Estimated by a model fitted to DFT

Formula	Method	Remark	W_sep [J/m2]
tetragonal Ba₂Nb₅O₉(001) covered by orthorhombic CaAg(111)	estimated r2SCAN+rVV10	-	1.81
monoclinic As₂Te₃(001) covered by hexagonal Hf(101̄0)	estimated r2SCAN+rVV10	this method failed a lab check: work of separation	3.18
rhombohedral NaRhO₂(101̄4) covered by rutile RuO₂(100)	estimated r2SCAN+rVV10	this method failed a lab check: work of separation	1.44
Sb(0001)/TaB(111) (CrB structure) interface	estimated r2SCAN+rVV10	this method has passed no lab check, and failed one on pairs that react	1.48
tetragonal Ba₃In₂O₆(001) covered by perovskite Ti₃AlC(100)	estimated r2SCAN+rVV10	this method failed a lab check: work of separation	2.22
rhombohedral Sb₂Te₃(0001) covered by tetragonal Ag₄SiO₄(101)	estimated r2SCAN+rVV10	-	0.79
Pm-3m RuAl(100) on Pm-3m SrMg(100)	estimated r2SCAN+rVV10	-	3.51
rhombohedral Bi₂Te₂S(0001) covered by cubic MgPd(100)	estimated r2SCAN+rVV10	this method failed a lab check: work of separation	1.21
fcc Pb(111) covered by hexagonal WC(101̄0)	estimated r2SCAN+rVV10	-	1.97
trigonal BaZnO₂(101̄0) covered by cubic LaPb₃(111)	estimated r2SCAN+rVV10	this method failed a lab check: work of separation	1.25
La(001) on Ti-ended Ti2GaC(0001) (211 MAX structure)	estimated r2SCAN+rVV10	this method has passed no lab check, and failed one on pairs that react	2.58
cubic TaN(100) covered by cubic LaPb₃(100)	estimated r2SCAN+rVV10	-	1.33
Cmcm LaRh(001) on P63/mmc Sr(0001)	estimated r2SCAN+rVV10	-	1.41
tetragonal Nb₄N₅(100) covered by rock-salt HoAs(100)	estimated r2SCAN+rVV10	-	1.72
delafossite PtCoO₂(0001) covered by tetragonal Hf₂Ge(101)	estimated r2SCAN+rVV10	-	6.01
tetragonal MgSiAs₂(110) covered by trigonal CaMg₂N₂(101̄1)	estimated r2SCAN+rVV10	-	0.7
Pm-3m Ca3SnO(100) on Fm-3m LaP(100)	estimated r2SCAN+rVV10	-	0.91
F-43m ZnS(100) on I-42d ZnGeP2(100)	estimated r2SCAN+rVV10	-	2.35
cubic Sc₄C₃(100) covered by δ-Ni₂Si(100)	estimated r2SCAN+rVV10	this method failed a lab check: work of separation	3.87
antiperovskite Sr₃BiN(110) covered by hexagonal Ti(101̄0)	estimated r2SCAN+rVV10	this method failed a lab check: work of separation	1.53
tetragonal MoO₂(100) covered by β′-NbRu(101)	estimated r2SCAN+rVV10	-	2.61
orthorhombic ScSi(001) covered by cubic YP(100)	estimated r2SCAN+rVV10	-	1.13
rhombohedral PdCoO₂(011̄5) covered by fcc Al(100)	estimated r2SCAN+rVV10	-	3.88
monoclinic NbAs₂(201̄) covered by β-Mn-type Mo₃Al₂C(100)	estimated r2SCAN+rVV10	-	2.73
Fm-3m Na2S(111) on P63/mmc BN(0001)	estimated r2SCAN+rVV10	-	0.26
tetragonal Nb₅Si₃(101) covered by MAX-phase Zr₂InN(0001)	estimated r2SCAN+rVV10	-	3.86
Pbam Y4C5(100) on C2/m MnPS3(001)	estimated r2SCAN+rVV10	this method failed a lab check: work of separation	1.19
cubic CoAl₂O₄(110) covered by rock-salt LiH(100)	estimated r2SCAN+rVV10	-	0.98
Fd-3m YNi2(111) on F-43m ZrCoBi(100)	estimated r2SCAN+rVV10	this method failed a lab check: work of separation	2.63
tetragonal CrO₂(100) covered by fcc Pt(111)	estimated r2SCAN+rVV10	-	1.48
I4/mcm Co2B(101) on I41/amd Mo2N(100)	estimated r2SCAN+rVV10	-	3.85
hexagonal CuScO₂(101̄0) covered by hexagonal Al₅C₃N(0001)	estimated r2SCAN+rVV10	-	0.85